Surrogate-model predictions (not calculations)

According to ML-r2SCAN with HSE06's shift, Ga$_{29}$Ge$_{52}$Se$_{19}$ glass (remark: a learned potential made the glass; this method failed a lab check) has a predicted optical band gap (Tauc) of 0.74 eV.

According to ML-r2SCAN with HSE06's shift, Nb$_{0.75}$Al$_{0.25}$O$_{2.25}$ glass (remark: a learned potential made the glass; this method failed a lab check) has a predicted optical band gap (Tauc) of 4.26 eV.

At the ML-r2SCAN with HSE06's shift level, In$_{0.42}$Ge$_{0.28}$Sn$_{0.22}$W$_{0.08}$O$_{1.87}$ glass (remark: a learned potential made the glass; this method failed a lab check) shows a predicted optical band gap (Tauc) of 3.07 eV.

At the ML-r2SCAN with HSE06's shift level, P$_{0.75}$Si$_{0.25}$O$_{x}$N$_{y}$ glass (N/(N+O) = 0.32) (remark: a learned potential made the glass; this method failed a lab check) shows a predicted optical band gap (Tauc) of 5.66 eV.

At the ML-r2SCAN with HSE06's shift level, B$_{0.72}$Al$_{0.28}$O$_{1.5}$ glass (remark: a learned potential made the glass; this method failed a lab check) shows a predicted optical band gap (Tauc) of 7.27 eV.

According to ML-r2SCAN with HSE06's shift, As$_{17}$Se$_{53}$Te$_{30}$ glass (remark: a learned potential made the glass; this method failed a lab check) has a predicted optical band gap (Tauc) of 0.98 eV.

According to ML-r2SCAN with HSE06's shift, amorphous Si90Na10 oxide (remark: a learned potential made the glass; this method failed a lab check) has a predicted optical band gap (Tauc) of 7.33 eV.

According to ML-r2SCAN with HSE06's shift, amorphous Ta34Pt29Hf29Si8 oxide (remark: a learned potential made the glass; this method failed a lab check) has a predicted optical band gap (Tauc) of 4.23 eV.

According to ML-r2SCAN with HSE06's shift, As$_{13}$S$_{16}$Se$_{67}$Si$_{4}$ glass (remark: a learned potential made the glass; this method failed a lab check) has a predicted optical band gap (Tauc) of 1.61 eV.

According to ML-r2SCAN with HSE06's shift, B$_{0.72}$Si$_{0.24}$La$_{0.04}$O$_{1.62}$ glass (remark: a learned potential made the glass; this method failed a lab check) has a predicted optical band gap (Tauc) of 7.22 eV.

According to ML-r2SCAN with HSE06's shift, Te$_{0.68}$Al$_{0.24}$Ti$_{0.08}$O$_{1.88}$ glass (remark: a learned potential made the glass; this method failed a lab check) has a predicted optical band gap (Tauc) of 3.71 eV.

According to ML-r2SCAN with HSE06's shift, Al$_{0.42}$Zr$_{0.35}$Ti$_{0.23}$O$_{x}$N$_{y}$ glass (N/(N+O) = 0.39) (remark: a learned potential made the glass; this method failed a lab check) has a predicted optical band gap (Tauc) of 3.35 eV.

According to ML-r2SCAN with HSE06's shift, Ti$_{0.45}$Y$_{0.22}$Bi$_{0.19}$Nb$_{0.14}$O$_{1.865}$ glass (remark: a learned potential made the glass; this method failed a lab check) has a predicted optical band gap (Tauc) of 3.91 eV.

According to ML-r2SCAN with HSE06's shift, amorphous Si74Y26 oxynitride with 39% N (remark: a learned potential made the glass; this method failed a lab check) has a predicted optical band gap (Tauc) of 4.86 eV.

According to ML-r2SCAN with HSE06's shift, Si$_{0.45}$Y$_{0.24}$La$_{0.18}$Zr$_{0.13}$O$_{1.79}$ glass (remark: a learned potential made the glass; this method failed a lab check) has a predicted optical band gap (Tauc) of 5.87 eV.

According to ML-r2SCAN with HSE06's shift, Ti$_{0.48}$Si$_{0.29}$Hf$_{0.23}$O$_{2}$ glass (remark: a learned potential made the glass; this method failed a lab check) has a predicted optical band gap (Tauc) of 4.32 eV.

According to ML-r2SCAN with HSE06's shift, S$_{39}$Sb$_{22}$Se$_{39}$ glass (remark: a learned potential made the glass; this method failed a lab check) has a predicted optical band gap (Tauc) of 1.42 eV.

According to ML-r2SCAN with HSE06's shift, amorphous Zr66Zn34 oxide (remark: a learned potential made the glass; this method failed a lab check) has a predicted optical band gap (Tauc) of 4.95 eV.

At the ML-r2SCAN with HSE06's shift level, amorphous Zn23As13Ti64 (remark: a learned potential made the glass; this method failed a lab check) shows a predicted optical band gap (Tauc) of 2.85 eV.

According to ML-r2SCAN with HSE06's shift, amorphous P60Si35B5 oxide (remark: a learned potential made the glass; this method failed a lab check) has a predicted optical band gap (Tauc) of 7.58 eV.

At the ML-r2SCAN with HSE06's shift level, La$_{0.44}$Sn$_{0.29}$Al$_{0.27}$O$_{1.645}$ glass (remark: a learned potential made the glass; this method failed a lab check) shows a predicted optical band gap (Tauc) of 4.26 eV.

At the ML-r2SCAN with HSE06's shift level, amorphous Al oxynitride with 72% N (remark: a learned potential made the glass; this method failed a lab check) shows a predicted optical band gap (Tauc) of 3.93 eV.

According to ML-r2SCAN with HSE06's shift, Zr$_{0.58}$Ti$_{0.35}$In$_{0.07}$O$_{1.965}$ glass (remark: a learned potential made the glass; this method failed a lab check) has a predicted optical band gap (Tauc) of 4.30 eV.

According to ML-r2SCAN with HSE06's shift, amorphous As50B25Al13Ni12 oxide (remark: a learned potential made the glass; this method failed a lab check) has a predicted optical band gap (Tauc) of 4.92 eV.

According to ML-r2SCAN with HSE06's shift, P$_{0.64}$Si$_{0.36}$O$_{2.32}$ glass (remark: a learned potential made the glass; this method failed a lab check) has a predicted optical band gap (Tauc) of 7.55 eV.

According to ML-r2SCAN with HSE06's shift, Pb$_{24}$Sb$_{3}$Te$_{73}$ glass (remark: a learned potential made the glass; this method failed a lab check) has a predicted optical band gap (Tauc) of 0.61 eV.

At the ML-r2SCAN with HSE06's shift level, Al$_{0.57}$Na$_{0.43}$O$_{x}$N$_{y}$ glass (N/(N+O) = 0.07) (remark: a learned potential made the glass; this method failed a lab check) shows a predicted optical band gap (Tauc) of 4.44 eV.

At the ML-r2SCAN with HSE06's shift level, amorphous Ta94La6 oxide (remark: a learned potential made the glass; this method failed a lab check) shows a predicted optical band gap (Tauc) of 4.68 eV.

According to ML-r2SCAN with HSE06's shift, Sb$_{19}$Se$_{41}$Te$_{40}$ glass (remark: a learned potential made the glass; this method failed a lab check) has a predicted optical band gap (Tauc) of 0.73 eV.

At the ML-r2SCAN with HSE06's shift level, amorphous Ga63Sr37 oxynitride with 37% N (remark: a learned potential made the glass; this method failed a lab check) shows a predicted optical band gap (Tauc) of 2.88 eV.

At the ML-r2SCAN with HSE06's shift level, amorphous Hf41Sr32Cr27 oxide (remark: a learned potential made the glass; this method failed a lab check) shows a predicted optical band gap (Tauc) of 3.98 eV.

At the ML-r2SCAN with HSE06's shift level, Zn$_{0.36}$B$_{0.28}$Si$_{0.28}$Mg$_{0.08}$O$_{x}$N$_{y}$ glass (N/(N+O) = 0.08) (remark: a learned potential made the glass; this method failed a lab check) shows a predicted optical band gap (Tauc) of 4.51 eV.